Estimates, from a fitted model

Columns: ML-estimated highest optical phonon frequency [cm⁻¹]; ML-estimated Debye temperature [K]; ML-estimated shear modulus G [GPa]; ML-estimated polycrystalline bulk modulus [GPa]
CdCAgO3F is 1500 256 19.3 74
K2PtP2 is 500 206 14.0 27.6
Mo0.65W1.35Se4 is 340 240 35.7 47.8
Rb3ZnH5 is 1300 216 10.1 12.9
Sr2CaSn2O7 is 750 498 76 145
Nb3N is 600 397 99 234
Rb2BiAgBr6 is 180 139 8.2 23.4
PtTe2Cl is 220 180 19.6 47.8
Cu0.91Al2Fe0.09O4 is 800 694 89 198
Tb2CuO4 is 570 388 68 147
Co0.6Cu0.4Cr2O4 is 690 531 69 178
GaSb0.76P0.24 is 340 297 37.5 64
Mg0.01Eu0.99Te2Si2 (I4/mmm) is 440 203 21.7 36.2
K4Zn15W3O26 is 840 342 35.7 89
KMnTe4 is 210 144 9.2 19.0
Cu2SiSe4 is 430 209 16.0 47.5
CrAgSe1.94S0.06 is 290 177 22.4 59